ML-r2SCAN+U gives Cd1 F13 Mn3 Sb1 (C2/c) a mh of 11.1 m₀. ML-r²SCAN predicts that As2 Li4 Ra1 (R-3m) has a mh of 0.63 m₀. ML-r2SCAN+rVV10 predicts that F8 O2 Re1 Sb1 (P2_1/c) has a mh of 28.7 m₀. ML-r²SCAN gives Rb2BaH4 (Pnma) a mh of 2.58 m₀. ML-r²SCAN predicts that SrMoO4 (strontium molybdate) (Cmcm) has a mh of 3.8 m₀. ML-r²SCAN predicts that In2 Mg1 O14 P4 (C2/c) has a mh of 6.0 m₀. ML-r2SCAN+U gives Sn2NbV3O12 (Pm) a mh of 3.4 m₀. ML-r²SCAN gives CaZnS2 (Pmc21) a mh of 1.56 m₀. ML-HSE06 with spin-orbit coupling where it matters, averaged at 300 K, over all directions predicts that Mg1 Rb6 S4 (P6_3mc) (carriers: holes) has a HSE06 mean hole effective mass mh* of 4.9 m₀. ML-r2SCAN+rVV10 predicts that Br11 I1 La2 Se1 Ti3 (P3m1) has a mh of 10.1 m₀. ML-r2SCAN+rVV10 predicts that Cu3SnO5 (P21) has a mh of 4.9 m₀. ML-r²SCAN gives La3Lu2Ga3O12 (lanthanum lutetium gallium garnet) (Ia-3d) a mh of 4.0 m₀.